Estimates, from a fitted model

# ML-estimated formation enthalpy [eV/atom]
Eu2Gd3Si10Rh10 -1.07
CaSc4O7 -3.83
tetragonal Sm4Al16Mn3 (P4/mmm) -0.39
Nb2S2O9 -2.06
NaGaH2CO5 -1.71
Cs9Zr3ScBr6Cl18 -2.23
SiS3 -0.63
La2C2.7225Fe0.3025 -0.36